Estimates, from a fitted model

Columns: ML-estimated Vickers hardness [GPa]; ML-estimated thermal conductivity [W/(m K)]; ML-estimated compression modulus [GPa]; ML-estimated melting point [K]; ML-estimated elastic modulus [GPa]
V₁.₁₃Te₁.₂₆Se₀.₇₄ is 1.89, 2.72, 41.2, 1232, 45
Sc₃IrO₆ is 12.4, 6.2, 202, 2274, 200
LiS12 is 0.83, 1.63, 10.9, 395, 17
Ga₄SnO₇ is 6.5, 3.78, 81, 1570, 90
SnHg₃ (I4/mmm) is 0.409, 23.0, 39.8, 382, 15
EuCuO₃ is 7.5, 4.91, 163, 1577, 180
Na₂Mo₄Se₁₃ is 1.45, 1.65, 26.5, 939, 30
Cr2TeS (P63/mmc) is 2.94, 4.61, 69, 1379, 70
Yb₀.₃Ca₀.₇ is 0.449, 15.2, 18.4, 959, 21
La₀.₄₉Ho₀.₅₁ is 0.497, 11.3, 35.1, 1351, 47
ScTi₂Pd₅ is 4.66, 13.1, 157, 1627, 140
Nb3AuC2 is 6.7, 18.2, 225, 2275, 260
GeW₂C is 8.5, 25.2, 279, 2279, 320
HfNbTaAlZrC₅ is 19.7, 16.6, 237, 2909, 400
Ni₀.₀₀₂₄Pd₀.₀₇₇₆Pt₀.₉₉Se₂ is 1.49, 4.06, 52, 1215, 73
FeGe₃ is 5.1, 6.9, 114, 980, 160